Calculated results with some random noise added

| Compound | Symmetry | System | Theory | Result |
|---|---|---|---|---|
| wurtzite aluminum nitride | - | Zr-Zr pair (Zr<sub>Al</sub>–Zr<sub>Al</sub>) | approximate DFT-HSE06 | pairing energy (neutral defects, energy released on pairing) 0.66 eV |
| cubic scandia | Ia-3 | Zr-F pair (Zr<sub>Sc</sub>–F<sub>O</sub>) | approximate DFT-HSE06 | pairing energy ((F<sub>O</sub>–Zr<sub>Sc</sub>)′ formed from F<sub>O</sub><sup>×</sup> + Zr<sub>Sc</sub>′, energy released on pairing) 0.46 eV |